These calculated values have been blurred a little, so none is exact

With approximate DFT-HSE06, we obtain for the complex formed by a C-on-O substitution and a Mg-on-Zr substitution (C_O–Mg_Zr) in baddeleyite (zirconium(IV) oxide) a (4−/2−) charge transition level below the CBM of 1.19 eV.